A fitted model's guesses (not calculations).

1. InP₀.₆₈₇₅As₀.₃₁₂₅/InP₀.₇₅As₀.₂₅, coherently strained to (001)-oriented InP: ML-HSE06 + SOC (remark: this method failed a lab check) valence band discontinuity ΔEv (positive if higher in the first layer) 0.0 eV